Properties predicted by machine learning for possibly hypothetical materials (not first-principles results):

Calculations on CdS0.3125Se0.6875/In0.1875Al0.3125Ga0.5As, pseudomorphic on CdTe(001) with ML-HSE06+SOC (remark: this method failed a lab check) yield a CBM of In0.1875Al0.3125Ga0.5As relative to CdS0.3125Se0.6875 of -0.03 eV.

With ML-HSE06+SOC, we obtain for InAs0.5Sb0.5/In0.5625Al0.4375Sb on InAs(001) (remark: this method failed a lab check) a CBM of In0.5625Al0.4375Sb relative to InAs0.5Sb0.5 of 0.95 eV.

With ML-HSE06+SOC, we obtain for In0.0625Al0.0625Ga0.875N/AlN, pseudomorphic on Al0.625Ga0.375N(10−10) (remark: this method failed a lab check) a CBM of AlN relative to In0.0625Al0.0625Ga0.875N of 1.33 eV.

With ML-HSE06+SOC, we obtain for MgS/Si0.0625Ge0.9375, pseudomorphic on Ge(001) (remark: this method failed a lab check) a CBM of Si0.0625Ge0.9375 relative to MgS of -0.47 eV.

Calculations on Al0.75Ga0.25As0.1875P0.625Sb0.1875/GaAs0.625P0.375 on GaAs(001) with ML-HSE06+SOC (remark: this method failed a lab check) yield a CBM of GaAs0.625P0.375 relative to Al0.75Ga0.25As0.1875P0.625Sb0.1875 of 0.21 eV.

Calculations on GaSb/Al0.8125Ga0.1875As0.4375Sb0.5625, pseudomorphic on GaSb(001) with ML-HSE06+SOC (remark: this method failed a lab check) yield a CBM of Al0.8125Ga0.1875As0.4375Sb0.5625 relative to GaSb of 0.19 eV.

Calculations on MgS0.375Te0.625/InAs0.5625P0.4375, pseudomorphic on InAs(001) with ML-HSE06+SOC (remark: this method failed a lab check) yield a CBM of InAs0.5625P0.4375 relative to MgS0.375Te0.625 of -1.40 eV.

Calculations on MgS/Hg0.375Cd0.625Te, pseudomorphic on CdTe(110) with ML-HSE06+SOC (remark: this method failed a lab check) yield a CBM of Hg0.375Cd0.625Te relative to MgS of -0.58 eV.

With ML-HSE06+SOC, we obtain for In0.625Ga0.375As/InAs0.25P0.75, pseudomorphic on InP(001) (remark: this method failed a lab check) a CBM of InAs0.25P0.75 relative to In0.625Ga0.375As of 0.26 eV.

Calculations on Ge/Si0.8125Ge0.1875 on GaAs(001) with ML-HSE06+SOC (remark: this method failed a lab check) yield a CBM of Si0.8125Ge0.1875 relative to Ge of -0.56 eV.

Calculations on In0.125Al0.875As0.375P0.625/Al0.125Ga0.875As0.6875Sb0.3125, pseudomorphic on GaAs(110) with ML-HSE06+SOC (remark: this method failed a lab check) yield a CBM of Al0.125Ga0.875As0.6875Sb0.3125 relative to In0.125Al0.875As0.375P0.625 of 0.17 eV.

Calculations on CdS0.75Te0.25/Hg0.4375Cd0.5625Se, pseudomorphic on InP(001) with ML-HSE06+SOC (remark: this method failed a lab check) yield a CBM of Hg0.4375Cd0.5625Se relative to CdS0.75Te0.25 of -0.69 eV.

Calculations on GaAs0.25Sb0.75/Al0.5Ga0.5Sb, pseudomorphic on In0.125Al0.875Sb(001) with ML-HSE06+SOC (remark: this method failed a lab check) yield a CBM of Al0.5Ga0.5Sb relative to GaAs0.25Sb0.75 of 0.73 eV.

With ML-HSE06+SOC, we obtain for In0.25Al0.5Ga0.25N/In0.125Al0.1875Ga0.6875N on Al0.1875Ga0.8125N(0001) (remark: this method failed a lab check) a CBM of In0.125Al0.1875Ga0.6875N relative to In0.25Al0.5Ga0.25N of 0.01 eV.

With ML-HSE06+SOC, we obtain for Al0.8125Ga0.1875N/In0.25Ga0.75N on AlN(0001) (remark: this method failed a lab check) a CBM of In0.25Ga0.75N relative to Al0.8125Ga0.1875N of -1.58 eV.

With ML-HSE06+SOC, we obtain for In0.8125Al0.1875As0.4375P0.5625/In0.375Al0.1875Ga0.4375As, pseudomorphic on InP(001) (remark: this method failed a lab check) a CBM of In0.375Al0.1875Ga0.4375As relative to In0.8125Al0.1875As0.4375P0.5625 of -0.11 eV.